{"formula": "C2Mn2PSr", "sg": "P21", "xc": "ML-r²SCAN", "estimated band gap [eV]": 0.00}
{"formula": "NaW2O5 (sodium tungsten oxide)", "sg": "P6/mmm", "xc": "ML-r²SCAN", "shear modulus [GPa]": 86}
{"formula": "Rb3BeH5", "sg": "I4/mcm", "case": "(101) surface, from the bulk band edges", "xc": "ML-HSE06", "ionization potential [eV]": 4.75}
{"formula": "Cs2GeMgTe4", "sg": "I-42m", "xc": "ML-r²SCAN+rVV10", "estimated band gap [eV]": 1.12}